Machine-learning estimates for known or invented materials

ML-DFT (r2SCAN) gives the tantalum(IV) carbide (100) surface (space group Fm-3m, No. 225) an adsorption energy E<sub>ads</sub> of O at the r2SCAN level of -0.59 eV.
ML-r2SCAN+D3 predicts that melt-quenched amorphous arsenic-tellurium (64 at.% As and 36 at.% Te) (remark: a learned potential made the glass) has an estimated E<sub>g</sub> (without band tails) of 1.08 eV.
ML-DFT (r2SCAN) gives AgNpO2(SeO3) (space group P-1) an effective mass of a hole (m*<sub>h</sub>) of 17.6 m₀.
ML-DFT (r2SCAN) predicts that Ir<sub>3</sub>Cr<sub>2</sub>In intermetallic (space group P4/mmm, No. 123) has an estimated E<sub>gap</sub> of 0.00 eV.